Surrogate-model predictions

Formula & Space group & Case & Theory & Remark & Result \\
\hline
cubic ZnS & - & gallium replacing zinc adjacent to vanadium in an interstitial position & surrogate hybrid DFT (HSE06) & shallow levels aren't counted & ε(+2/+1) − E$_v$ 2.21 eV \\
hafnon (HfSiO4) & - & complex of substitutional molybdenum on the hafnium sublattice and silicon in place of one hafnium atom & surrogate HSE06 & - & binding energy evaluated at mid-gap 0.16 eV \\
diamond cubic Si & Fd-3m & In occupying one Si site immediately neighbouring a single Be atom replacing Si & ML-HSE06 & - & binding energy for Be_Si(-2) + In_Si(0) + h⁺ → Be_Si–In_Si(-1) 1.01 eV \\
cubic SiGe & No. 216 & interstitial vanadium diffusion, ordered zinc-blende, q=-1 & ML-predicted r2SCAN & - & migration barrier 1.33 eV \\
wurtzite AlN & - & Cl_N-P_Al pair & surrogate HSE06 & - & binding energy (positive if they attract) (Fermi level at mid-gap) -0.96 eV \\
β-Si3N4 & P63/m & P on N's site next to interstitial vanadium (V, which isn't a vacancy) & surrogate HSE06 & - & binding energy of the complex ((P$_{\mathrm{N}}$–vanadium$_{\mathrm{i}}$)[-3] formed from P$_{\mathrm{N}}$[-2] + vanadium$_{\mathrm{i}}$[-1], energy cost of separating the pair) 0.59 eV \\
rutile SnO2 & - & Ti substituting for Sn and substitutional Cl on the O site side by side & estimated HSE06 & shallow levels aren't counted & transition level above valence band (+2/+1) 0.21 eV \\
bixbyite In2O3 & - & S_O-O_i complex & estimated HSE06 & - & binding energy (positive if they attract) (S_O(+4) + O_i(+1) → S_O–O_i(+5)) 2.06 eV \\
monoclinic ZrO2 & - & Ga on the Zr site next to Zn substituting for Zr & estimated HSE06 & shallow levels aren't counted & transition level above valence band (+1/0) 0.53 eV \\
rock-salt MgO & - & Ti substituting for Mg as a nearest neighbour of the Mn_i defect & estimated HSE06 & - & binding energy (positive if they attract) (between neutral defects) 0.73 eV \\
alpha-quartz SiO2 & - & complex of one Cu atom in an interstitial position and N substituting for O at nearest-neighbour separation & estimated HSE06 & - & stabilization energy of the pair in N_O(0) + Cu_i(+1) → N_O–Cu_i(+1) 1.33 eV \\
4H-SiC & - & Ag_C-C_i complex & ML-predicted HSE06 & shallow levels aren't counted & +1/0 charge-state transition energy above the VBM 1.45 eV \\
cubic Y2O3 & Ia-3 & interstitial Fe with the Hf-on-Y substitution as its nearest neighbour & estimated HSE06 & shallow levels aren't counted & ε(+1/0) referenced to the valence band edge 5.03 eV \\
cubic CaF2 & - & interstitial Cl with N on the F sublattice as its nearest neighbour & ML-HSE06 & - & Fermi-level-dependent binding energy at mid-gap 1.07 eV \\
alpha-Al2O3 & - & Si_Al substitutional defect and Cu at an interstitial site side by side & estimated HSE06 & shallow levels aren't counted & position of the +2/0 level above the VBM 5.88 eV \\
diamond & - & C_i interstitial next to a F_i interstitial & estimated HSE06 & shallow levels aren't counted & position of the +1/0 level above the VBM 0.2 eV \\